Estimates, from a fitted model

For each compound: ML-estimated band gap [electron volts]; ML-estimated bulk modulus [GPa]; ML-estimated characteristic Debye temperature [K]
Zn0.4Ga0.7P0.6S0.3: 2.12 76 370
P0.8Sb0.2 (Cmce): 0.14 32.2 250
K2TiW3O12: 3.29 73 330
NaNb0.99Ta0.01O3: 3.45 121 480
Ni0.25Co0.75AgO2: 1.29 162 330
PrGeS3: 2.37 56 270
Ca3Hf3AgF20: 3.96 48.6 300
Zn7TcSe5I: 2.17 51 230
PbSe0.05S0.95: 0.45 53 190
Hg0.71Cd0.29Se: 0.49 53 160
Ba2Ce0.2Nd0.8SbS6: 1.83 48.4 240
Li0.43Na0.57AsSe2: 1.60 22.9 200
Ag2S4SiCd: 2.72 61 230
Mg3Al2Ge3Se12: 2.34 39.4 240
Si2SO5: 6.47 35.6 430
AgAlSiTe4: 1.72 32.1 190